Estimates, from a fitted model

ML-estimated thermal conductivity [W/(cm K)]
TlAg2I3, 0.00183
SrAl3.5Zn0.5, 0.360
La2B6H6O15, 0.0254
DyP3, 0.0310
Ca7MnF16, 0.0364
Li3AgS2, 0.0219
BeSiP2, 0.65
CuSbSO, 0.0122
Ho1.99Ni0.01O3, 0.085
TiCoS, 0.073
AgCrTe2, 0.0064
Y0.99Nd0.01VO4, 0.094
rhombohedral RbGdTe2 (space group R-3m, rhombohedral), 0.0139
LiGa2AgS4, 0.0186
LiGa0.77Al0.23S2, 0.050
Ba2CaZn2As2O2, 0.0156
Ni2WO4, 0.058
tetragonal K4MgSe3 (space group P4/ncc, tetragonal), 0.0146
Mn6Al2Mo3W2O24, 0.0198
RuTe0.1S1.9, 0.133
Ba2ZnO2Br2, 0.0133
CuAl1.95Cr0.05O4, 0.087
Na2YLuF8, 0.0342
KBi(MoO4)2, 0.0141